ML-HSE06 + SOC gives the Ga0.8125In0.1875Sb/GaSb0.8125As0.1875 heterojunction, (001) orientation, at the in-plane lattice constant of GaSb (remark: this method failed a lab check) an electron barrier from In0.1875Ga0.8125Sb into GaAs0.1875Sb0.8125 of -0.1 eV. ML-HSE06 + SOC predicts that the InP0.5625As0.4375/Al0.6875In0.3125As heterojunction, (001) orientation, at the in-plane lattice constant of AlAs (remark: this method failed a lab check) has an electron barrier from InAs0.4375P0.5625 into In0.3125Al0.6875As of 0.7 eV. ML-HSE06 + SOC gives the Mg0.9375Cd0.0625Se/Al0.5In0.5As heterojunction, (001) orientation, at the in-plane lattice constant of InAs0.3125P0.6875 (remark: this method failed a lab check) an electron barrier from Cd0.0625Mg0.9375Se into In0.5Al0.5As of -0.4 eV. ML-HSE06 + SOC gives In0.5625Ga0.4375As0.5P0.5/Hg0.6875Zn0.3125S on In0.0625Al0.9375As(001) (remark: this method failed a lab check) an electron barrier from In0.5625Ga0.4375As0.5P0.5 into Hg0.6875Zn0.3125S of -0.8 eV. ML-HSE06 + SOC gives the Mg0.25Cd0.75Te/InSb heterojunction, (001) orientation, at the in-plane lattice constant of CdTe (remark: this method failed a lab check) an electron barrier from Cd0.75Mg0.25Te into InSb of -0.7 eV. ML-HSE06 + SOC gives the Al0.5In0.5As/GaAs heterojunction, (001) orientation, at the in-plane lattice constant of InP (remark: this method failed a lab check) an electron barrier from In0.5Al0.5As into GaAs of -0.3 eV. ML-HSE06 + SOC gives the Hg0.25Zn0.75Se0.625Te0.375/Ga0.3125In0.6875As heterojunction, (001) orientation, at the in-plane lattice constant of InP (remark: this method failed a lab check) an electron barrier from Hg0.25Zn0.75Se0.625Te0.375 into In0.6875Ga0.3125As of -0.4 eV. ML-HSE06 + SOC predicts that the AlAs/Al0.9375In0.0625As heterojunction, (001) orientation, at the in-plane lattice constant of GaAs (remark: this method failed a lab check) has an electron barrier from AlAs into In0.0625Al0.9375As of 0.0 eV. ML-HSE06 + SOC predicts that Zn0.1875Mg0.8125S/Cd0.5Mg0.5S0.9375Te0.0625 on GaAs(001) (remark: this method failed a lab check) has an electron barrier from Zn0.1875Mg0.8125S into Cd0.5Mg0.5S0.9375Te0.0625 of -0.7 eV. ML-HSE06 + SOC predicts that the Ga0.375Al0.625As/Ga0.25Al0.75As heterojunction, (110) orientation, at the in-plane lattice constant of GaAs (remark: this method failed a lab check) has an electron barrier from Al0.625Ga0.375As into Al0.75Ga0.25As of -0.1 eV. ML-HSE06 + SOC predicts that InP/In0.3125Al0.6875As0.5Sb0.5 on InAs0.9375Sb0.0625(001) (remark: this method failed a lab check) has an electron barrier from InP into In0.3125Al0.6875As0.5Sb0.5 of 0.7 eV. ML-HSE06 + SOC gives the Al0.9375In0.0625N/Ga0.9375Al0.0625N heterojunction, (0001) orientation, at the in-plane lattice constant of AlN (remark: this method failed a lab check) an electron barrier from In0.0625Al0.9375N into Al0.0625Ga0.9375N of -0.9 eV. ML-HSE06 + SOC predicts that the GaSb0.75As0.25/Al0.9375In0.0625As heterojunction, (001) orientation, at the in-plane lattice constant of InP (remark: this method failed a lab check) has an electron barrier from GaAs0.25Sb0.75 into In0.0625Al0.9375As of 0.0 eV. ML-HSE06 + SOC gives the Sn0.03125Si0.96875/Ge0.9375Si0.0625 heterojunction, (001) orientation, at the in-plane lattice constant of Ge (remark: this method failed a lab check) an electron barrier from Si0.96875Sn0.03125 into Si0.0625Ge0.9375 of 0.7 eV. ML-HSE06 + SOC predicts that the In0.25Ga0.75As0.75Sb0.25/Al0.9375Ga0.0625As0.4375Sb0.5625 heterojunction, (110) orientation, at the in-plane lattice constant of InP (remark: this method failed a lab check) has an electron barrier from In0.25Ga0.75As0.75Sb0.25 into Al0.9375Ga0.0625As0.4375Sb0.5625 of 0.7 eV. ML-HSE06 + SOC predicts that the Ga0.5Al0.5Sb/In0.0625Ga0.9375As0.1875P0.8125 heterojunction, (110) orientation, at the in-plane lattice constant of InAs (remark: this method failed a lab check) has an electron barrier from Al0.5Ga0.5Sb into In0.0625Ga0.9375As0.1875P0.8125 of -1.0 eV. ML-HSE06 + SOC predicts that the GaP0.0625As0.9375/In0.5Al0.25Ga0.25P heterojunction, (110) orientation, at the in-plane lattice constant of GaAs (remark: this method failed a lab check) has an electron barrier from GaAs0.9375P0.0625 into In0.5Al0.25Ga0.25P of 0.3 eV. ML-HSE06 + SOC predicts that the Cd0.9375Zn0.0625Te/Hg0.625Cd0.375Se0.25Te0.75 heterojunction, (001) orientation, at the in-plane lattice constant of CdTe (remark: this method failed a lab check) has an electron barrier from Zn0.0625Cd0.9375Te into Hg0.625Cd0.375Se0.25Te0.75 of -0.9 eV. ML-HSE06 + SOC gives the Ge0.15625Si0.84375/Ge0.71875Si0.28125 heterojunction, (001) orientation, at the in-plane lattice constant of Ge (remark: this method failed a lab check) an electron barrier from Si0.84375Ge0.15625 into Si0.28125Ge0.71875 of 0.5 eV. ML-HSE06 + SOC predicts that the Ga0.5In0.5Sb/In0.25Al0.75As0.4375Sb0.5625 heterojunction, (001) orientation, at the in-plane lattice constant of InAs (remark: this method failed a lab check) has an electron barrier from In0.5Ga0.5Sb into In0.25Al0.75As0.4375Sb0.5625 of 0.4 eV. ML-HSE06 + SOC gives ZnS0.125Se0.875/AlAs0.6875P0.3125 on GaAs(110) (remark: this method failed a lab check) an electron barrier from ZnS0.125Se0.875 into AlAs0.6875P0.3125 of 0.1 eV. ML-HSE06 + SOC gives the In0.875Al0.125P0.3125Sb0.6875/Al0.625In0.375Sb heterojunction, (001) orientation, at the in-plane lattice constant of In0.0625Al0.9375Sb (remark: this method failed a lab check) an electron barrier from In0.875Al0.125P0.3125Sb0.6875 into In0.375Al0.625Sb of 0.8 eV. ML-HSE06 + SOC gives the AlSb0.3125As0.6875/In0.5Ga0.5As0.875P0.125 heterojunction, (001) orientation, at the in-plane lattice constant of AlAs (remark: this method failed a lab check) an electron barrier from AlAs0.6875Sb0.3125 into In0.5Ga0.5As0.875P0.125 of -0.4 eV. ML-HSE06 + SOC predicts that the AlP0.6875As0.3125/Ge heterojunction, (001) orientation, at the in-plane lattice constant of GaAs (remark: this method failed a lab check) has an electron barrier from AlAs0.3125P0.6875 into Ge of 0.3 eV. ML-HSE06 + SOC predicts that the In0.3125Ga0.6875As0.4375Sb0.5625/In0.625Al0.25Ga0.125As0.6875Sb0.3125 heterojunction, (001) orientation, at the in-plane lattice constant of ZnTe (remark: this method failed a lab check) has an electron barrier from In0.3125Ga0.6875As0.4375Sb0.5625 into In0.625Al0.25Ga0.125As0.6875Sb0.3125 of 0.0 eV. ML-HSE06 + SOC predicts that the In0.125Ga0.875As0.125Sb0.875/Al0.25Ga0.75As0.5Sb0.5 heterojunction, (110) orientation, at the in-plane lattice constant of CdSe0.5Te0.5 (remark: this method failed a lab check) has an electron barrier from In0.125Ga0.875As0.125Sb0.875 into Al0.25Ga0.75As0.5Sb0.5 of -0.1 eV. ML-HSE06 + SOC predicts that the Al0.6875In0.3125P/Ge0.40625Si0.59375 heterojunction, (110) orientation, at the in-plane lattice constant of InP (remark: this method failed a lab check) has an electron barrier from In0.3125Al0.6875P into Si0.59375Ge0.40625 of -0.4 eV. ML-HSE06 + SOC gives the Al0.1875In0.8125Sb/Ga0.75In0.25Sb heterojunction, (001) orientation, at the in-plane lattice constant of InP (remark: this method failed a lab check) an electron barrier from In0.8125Al0.1875Sb into In0.25Ga0.75Sb of 0.1 eV. ML-HSE06 + SOC predicts that the Al0.5In0.5P/Ge0.46875Si0.53125 heterojunction, (001) orientation, at the in-plane lattice constant of Si (remark: this method failed a lab check) has an electron barrier from In0.5Al0.5P into Si0.53125Ge0.46875 of 0.0 eV. ML-HSE06 + SOC predicts that In0.9375Ga0.0625As/In0.125Al0.3125Ga0.5625As0.1875Sb0.8125 on InP(110) (remark: this method failed a lab check) has an electron barrier from In0.9375Ga0.0625As into In0.125Al0.3125Ga0.5625As0.1875Sb0.8125 of 0.9 eV. ML-HSE06 + SOC gives the GaSb0.8125As0.1875/In0.3125Al0.5625Ga0.125Sb heterojunction, (110) orientation, at the in-plane lattice constant of GaSb (remark: this method failed a lab check) an electron barrier from GaAs0.1875Sb0.8125 into In0.3125Al0.5625Ga0.125Sb of 0.7 eV. ML-HSE06 + SOC predicts that the CdS/Ga0.6875Al0.3125P heterojunction, (001) orientation, at the in-plane lattice constant of GaP (remark: this method failed a lab check) has an electron barrier from CdS into Al0.3125Ga0.6875P of 0.8 eV.